A fitted model's guesses for materials that may not exist (not simulated directly).

formula  space group  functional  predicted least direct gap with spin-orbit coupling [eV]
LiThF5  P21/c  ML-r2SCAN  7.43
Y2LiScSe5  Cmc21  ML-HSE06  1.75
Zn3PtO5  Fdd2  ML-GW (G₀W₀@r2SCAN)  2.68
CuGa2SbSe6  R3  ML-HSE06  0.72
FrPb(SO3)F  P-1  ML-r2SCAN  3.70
Cs3SeI  Pnma  ML-r2SCAN+rVV10  2.29
Ca3La4O9  R3  ML-GW (G₀W₀@r2SCAN)  5.68
SrLuCuTe3  Cmcm  ML-r2SCAN+rVV10  0.94
Fr2NaNp3O12  R-3m  ML-HSE06  2.33
Tl2SbF5  Cmme  ML-r2SCAN+rVV10  3.75
Mg2CaCl6  P-31m  ML-r2SCAN+rVV10  6.23
CsAuP2Se7  C2/c  ML-HSE06  1.72